Estimates, from a fitted model

# ML-estimated band gap [eV]; ML-estimated Debye temperature [kelvins]; ML-estimated volume modulus [gigapascals]; ML-estimated elastic modulus [GPa]; ML-estimated melting temperature [kelvins]
Ag2Sn4Bi4Te4Se7: 0.34, 158, 39.0, 39, 861
NaBaYSe3: 2.9, 229, 40.4, 59, 1582
Sn2Sb2Te2S3: 0.79, 188, 35.2, 41, 866
Cu0.45Ag0.4Tl0.1InSe2: 1.0, 191, 47.7, 46, 1084
LaTlGe0.6Zr0.4Se4: 1.5, 182, 33.9, 46, 1181
CsTaS3: 1.2, 171, 24.0, 32, 1264
BaFe0.01Sb0.99ClO2: 3.4, 222, 40.6, 50, 1172
Gd3CdSe3I5: 2.6, 146, 27.2, 33, 1268
rhodium(III) bromide: 1.5, 164, 23.5, 35, 730
B(AgTe)3: 1.3, 124, 29.7, 24, 824
ZnGa4Sb4Se: 0.9, 266, 58, 80, 1090
La5Sb2Se0.02S8.98Cl3: 2.5, 248, 47.2, 58, 1370
rhombohedral Mn0.1Cr0.9CuO2 (space group R-3m): 3.1, 448, 157, 150, 1867
AuGe5Se8: 1.4, 182, 30.9, 37, 825
Zn0.68Be0.32Se: 3.4, 309, 73, 90, 1597
BaSrGeS4: 3.4, 233, 34.6, 45, 1493
Sr3Al2S6: 3.8, 286, 45.0, 58, 1438
Ba1.94Ca0.06MgWO6: 3.6, 433, 136, 200, 2232
Cd3Ho2(AsS4)4: 2.3, 224, 32.2, 42, 1012
Be1.5Mg1.5N2: 4.0, 943, 156, 280, 1850
Sc(SbO2)2: 3.0, 293, 56, 62, 1286
ZnSb1.4V0.6O6: 2.9, 496, 157, 190, 1331
CsAgTe: 1.5, 142, 21.9, 32, 1047
Na0.08Ti0.92O2 (space group I41/amd): 3.3, 576, 165, 160, 1821
cubic Mg0.8Cd0.2O (space group Fm-3m): 4.9, 674, 151, 240, 2424
K5Ba3P5S18: 3.6, 206, 19.4, 25, 1023
ScTa1.98Nb0.02NO5: 2.7, 474, 209, 250, 2124
HfS0.3Se1.7: 1.2, 197, 37.1, 60, 1625
Zn3Sb1.9P0.1: 0.53, 216, 53, 54, 904
Re0.21W0.79O3: 2.2, 352, 106, 160, 1439
Sr2Fe2Sb2Se2O5: 1.4, 278, 59, 77, 1362
InAsS4: 2.8, 203, 20.7, 29, 900